Q: What does an ML model of a dielectric-dependent hybrid + SOC give for KTaO3/YLuO3 on LaGaO3(001) (remark: this method failed a lab check)?
A: The valence-band offset (KTaO3 minus YLuO3) is -0.63 eV.